formula, space group, case, functional, remark, result
HgMgTe2, P-4m2, "Te-site N (N_Te), in the growth limit that most favours this defect", ML-r2SCAN+rVV10 with HSE06 band edges, further charges may be stable, formation energy (E_F = E_g/2) 3.04 eV
BaTe2O5, Pbcn, "vacancy on the O sublattice (V_O), in the growth limit that most favours this defect", ML-r2SCAN with HSE06 band edges, further charges may be stable, formation energy (E_F = E_g/2) 1.07 eV
BiNaTeS, P4/nmm, "vacancy on the Na sublattice (V_Na), in the growth limit that most favours this defect", ML-r2SCAN+rVV10 with HSE06 band edges, further charges may be stable, formation energy (E_F = E_g/2) 0.30 eV
AlGa3Ag4Te6Se2, P6222, "interstitial Te, in the growth that favours it most", ML-r2SCAN with HSE06 band edges, further charges may be stable, formation energy (E_F = E_g/2) 1.45 eV
PtS2, R-3m, "S-site N (N_S), in the growth limit that most favours this defect", ML-r2SCAN+rVV10 with HSE06 band edges, further charges may be stable, formation energy (E_F = E_g/2) 3.76 eV
Lu2O7C2, P42/m, "native O interstitial (O_i), in the growth limit that most favours this defect", ML-r2SCAN with HSE06 band edges, further charges may be stable, formation energy (E_F = E_g/2) 1.58 eV
Tl4SeCl2, I-42d, S on Cl's site, "an ML model of the study of a defect (r2SCAN+rVV10, against HSE06's band edges)", further charges may be stable, "energy of formation of the defect with the Fermi energy at the gap centre, in the growth limit that favours it 0.00 eV"
F2ZnO3, P-3m1, vacancy on the O sublattice (V_O), "an ML model of the study of a defect (r2SCAN, against HSE06's band edges)", further charges may be stable, "energy of formation of the defect with the Fermi energy at the gap centre, in the growth limit that favours it 0.78 eV"
Y2Ba2O5, C2/m, interstitial H (H_i), "an ML model of the study of a defect (r2SCAN, against HSE06's band edges)", further charges may be stable, "energy of formation of the defect with the Fermi energy at the gap centre, in the growth limit that favours it 0.48 eV"
Bi2Se2S, R3m, "Mo on Se's site, in the growth that favours it most", ML-r2SCAN+rVV10 with HSE06 band edges, further charges may be stable, formation energy (E_F = E_g/2) 2.55 eV
Mg2Ca2GeSi, P4mm, "Ge-site N (N_Ge), in the growth limit that most favours this defect", ML-r2SCAN with HSE06 band edges, further charges may be stable, formation energy (E_F = E_g/2) 1.75 eV
Ag3GeO4, P-1, "Ag-on-Ge antisite (Ag_Ge), in the growth limit that most favours this defect", ML-r2SCAN with HSE06 band edges, further charges may be stable, formation energy (E_F = E_g/2) 2.34 eV